* Ba3MgAg8Sn4Se16 (space group Pm): ML-r²SCAN isotope-pure κ_ph at T = 300 K, averaged over directions (BTE, r2SCAN) 0.284 W m-1 K-1
* K2TiSi3O9 (space group P63/m), T = 300 K: ML-r²SCAN phonon thermal conductivity of the isotopically pure crystal 2.26 W m-1 K-1
* SrNiRuO6 (space group C2), T = 300 K: ML-r2SCAN+U phonon thermal conductivity of the isotopically pure crystal 4.6 W m-1 K-1
* LiBe2InS4 (space group I-42m): ML-r2SCAN+rVV10 isotope-pure κ_ph at T = 300 K, averaged over directions (BTE, r2SCAN) 17.3 W m-1 K-1
* Sr3TcCu2O6 (space group Cm), T = 300 K: ML-r²SCAN phonon thermal conductivity of the isotopically pure crystal 4.5 W m-1 K-1
* lanthanum stannate (La2Sn2O7) (space group P21/c), temperature: 300: ML-r²SCAN isotope-pure κ_ph at T = 300 K, averaged over directions (BTE, r2SCAN) 2.09 W m-1 K-1
* neodymium phosphate (NdPO4) (space group P1), T = 300 K: ML-r²SCAN phonon thermal conductivity of the isotopically pure crystal 3.5 W m-1 K-1
* SiNF (space group Pmn21), T = 300 K: ML-r2SCAN+rVV10 phonon thermal conductivity of the isotopically pure crystal 38 W m-1 K-1